Estimated by a model fitted to DFT

Re (0001) bonded to TaN-terminated ε-TaN-type TaN (0001) | ML-predicted r2SCAN+rVV10 (remark: this method has passed no lab check, and failed one on pairs that react) | work of separation W_sep: 3.42 J/m2
P6/mmm AlB2(10-12) on Pna21 BiInO3(110) | ML-predicted r2SCAN+rVV10 (remark: this method failed a lab check: work of separation) | work of separation W_sep: 1.41 J/m2